Estimates only: a machine-learned model predicted what each named method would give, and no value below is a calculation or measurement. Some random noise has been added.

With the surrogate DFT-HSE06 functional, the pairing energy for neutral pair from neutral constituents (> 0 is attractive) for a Li–As defect pair (Li_Ge–As_Ge) in germanium (Ge) works out to 1.7 eV.
For the binding energy (> 0 is attractive) for neutral defects of a pair made of germanium-site lithium and germanium-site palladium in zinc-blende Si₀.₅Ge₀.₅ (F4̄3m, ordered alloy structure), surrogate DFT-HSE06 yields about 0.73 eV.
For an extra Ni atom between lattice sites trapped by the dopant-decorated vacancy Al4V in diamond-cubic germanium (remark: all defects neutral), we find the surrogate DFT-HSE06 binding energy of the added interstitial to be 2.2 eV.
The table lists the surrogate DFT-HSE06 binding energy (positive if they attract) (between neutral defects) for Cr on Ge's site next to Sb on Si's site in zinc-blende SiGe (F-43m, an ordered alloy) as 1.2 eV.
For the binding energy of the complex (positive if bound) for neutral pair from neutral constituents of boron at an interstitial site next to aluminum at an interstitial site in zinc blende SiGe (F-43m, #216, ordered alloy), surrogate DFT-HSE06 yields 2.3 eV.
The value we adopt for the surrogate DFT-HSE06 binding energy Eb (positive means attraction) for neutral defects of a lithium interstitial defect adjacent to an iron interstitial defect in diamond-cubic Ge (#227) is 1.1 eV.
The E_bind (isolated defects minus complex) for neutral defects that surrogate DFT-HSE06 assigns to the Y–Ni complex (Y_Si–Ni_i) in zinc-blende Si0.5Ge0.5 (chemically ordered alloy) is 2.2 eV.
We consider diamond-cubic germanium containing an interstitial O atom attached to a vacancy whose nearest neighbours include three Se, for which the surrogate DFT-HSE06 capture energy (drop in energy on adding one neutral interstitial to the neutral cluster) is 1.0 eV.
